ML-r2SCAN+rVV10 with HSE06 band edges gives monolayer SnO on AuIn2(111) (remark: this method failed a lab check) an n-type Schottky barrier of 1.69 eV.

ML-r2SCAN+rVV10 with HSE06 band edges predicts that SnSe2 monolayer supported on Ru(0001) (remark: this method failed a lab check) has an n-type Schottky barrier of 0.31 eV.

ML-r2SCAN+rVV10 with HSE06 band edges gives GeS monolayer supported on Sn(101) (remark: this method failed a lab check) an n-type Schottky barrier of 1.02 eV.

ML-r2SCAN+rVV10 with HSE06 band edges predicts that GaTe monolayer supported on Ru(0001) (remark: this method failed a lab check) has an n-type Schottky barrier of 0.75 eV.

ML-r2SCAN+rVV10 with HSE06 band edges gives MoSSe monolayer (S side down) supported on VS2 (remark: this method failed a lab check) an n-type Schottky barrier of 1.11 eV.

ML-r2SCAN+rVV10 with HSE06 band edges gives GaSe monolayer supported on Co(0001) (remark: this method failed a lab check) an n-type Schottky barrier of 0.74 eV.

ML-r2SCAN+rVV10 with HSE06 band edges gives arsenene monolayer supported on Pd(110) (remark: this method failed a lab check) an n-type Schottky barrier of 0.98 eV.

ML-r2SCAN+rVV10 with HSE06 band edges gives PtTe2 monolayer supported on As(0001) (remark: this method failed a lab check) an n-type Schottky barrier of 0.44 eV.

ML-r2SCAN+rVV10 with HSE06 band edges predicts that monolayer HfSe2 on RuO2(110) (remark: this method failed a lab check) has an n-type Schottky barrier of 0.70 eV.

ML-r2SCAN+rVV10 with HSE06 band edges predicts that WSSe monolayer (S side down) supported on Ti2CCl2 (remark: this method failed a lab check) has an n-type Schottky barrier of 0.72 eV.

ML-r2SCAN+rVV10 with HSE06 band edges predicts that BiOI monolayer supported on Ag(100) (remark: this method failed a lab check) has an n-type Schottky barrier of -0.57 eV.

ML-r2SCAN+rVV10 with HSE06 band edges gives ZrS3 monolayer supported on WSi2(110) (remark: this method failed a lab check) an n-type Schottky barrier of 0.10 eV.

ML-r2SCAN+rVV10 with HSE06 band edges predicts that monolayer PtSe2 on IrTe2 (remark: this method failed a lab check) has an n-type Schottky barrier of 0.81 eV.

ML-r2SCAN+rVV10 with HSE06 band edges gives MoSe2 monolayer supported on Ta2Se (remark: this method failed a lab check) an n-type Schottky barrier of 0.29 eV.

ML-r2SCAN+rVV10 with HSE06 band edges predicts that GaS monolayer supported on VN(100) (remark: this method failed a lab check) has an n-type Schottky barrier of 0.40 eV.

ML-r2SCAN+rVV10 with HSE06 band edges predicts that monolayer PtSe2 on RuAl(110) (remark: this method failed a lab check) has an n-type Schottky barrier of 1.11 eV.

ML-r2SCAN+rVV10 with HSE06 band edges predicts that monolayer SnS2 on Ru(11-20) (remark: this method failed a lab check) has an n-type Schottky barrier of 0.73 eV.

ML-r2SCAN+rVV10 with HSE06 band edges predicts that PdSe2 monolayer supported on Pt(100) (remark: this method failed a lab check) has an n-type Schottky barrier of 0.96 eV.

ML-r2SCAN+rVV10 with HSE06 band edges predicts that TiS3 monolayer supported on Au(111) (remark: this method failed a lab check) has an n-type Schottky barrier of 0.28 eV.

ML-r2SCAN+rVV10 with HSE06 band edges gives monolayer GeSe on TiTe2 (remark: this method failed a lab check) an n-type Schottky barrier of 1.62 eV.

ML-r2SCAN+rVV10 with HSE06 band edges gives monolayer PdS2 on CoSi2(111) (remark: this method failed a lab check) an n-type Schottky barrier of 0.76 eV.

ML-r2SCAN+rVV10 with HSE06 band edges gives monolayer BiOI on As(0001) (remark: this method failed a lab check) an n-type Schottky barrier of -0.18 eV.

ML-r2SCAN+rVV10 with HSE06 band edges gives α-In2Se3 monolayer (tetrahedral In down) supported on CoSi2(110) (remark: this method failed a lab check) an n-type Schottky barrier of 0.42 eV.

ML-r2SCAN+rVV10 with HSE06 band edges predicts that PbI2 monolayer supported on graphite (remark: this method failed a lab check) has an n-type Schottky barrier of 0.23 eV.

ML-r2SCAN+rVV10 with HSE06 band edges predicts that ZrNCl monolayer supported on Cd(10-10) (remark: this method failed a lab check) has an n-type Schottky barrier of 0.16 eV.

ML-r2SCAN+rVV10 with HSE06 band edges gives HfSe2 monolayer supported on Ir(100) (remark: this method failed a lab check) an n-type Schottky barrier of 0.46 eV.

ML-r2SCAN+rVV10 with HSE06 band edges gives WSi2N4 monolayer supported on Cr(100) (remark: this method failed a lab check) an n-type Schottky barrier of 0.29 eV.

ML-r2SCAN+rVV10 with HSE06 band edges predicts that PbI2 monolayer supported on Co(0001) (remark: this method failed a lab check) has an n-type Schottky barrier of -0.04 eV.

ML-r2SCAN+rVV10 with HSE06 band edges gives HfSe2 monolayer supported on Ru(11-20) (remark: this method failed a lab check) an n-type Schottky barrier of 0.40 eV.

ML-r2SCAN+rVV10 with HSE06 band edges gives MoSi2N4 monolayer supported on PdTe2 (remark: this method failed a lab check) an n-type Schottky barrier of 1.09 eV.

ML-r2SCAN+rVV10 with HSE06 band edges predicts that BiOCl monolayer supported on graphite (remark: this method failed a lab check) has an n-type Schottky barrier of -0.01 eV.

ML-r2SCAN+rVV10 with HSE06 band edges predicts that monolayer InSe on Pd(110) (remark: this method failed a lab check) has an n-type Schottky barrier of 0.66 eV.